Surrogate-model predictions

Q: What does surrogate HSE06 give for W on Hf's site next to interstitial Ni in monoclinic HfO2?
A: The energy released by the reaction W_Hf(-3) + Ni_i(-1) → W_Hf–Ni_i(-4) is 1.01 eV.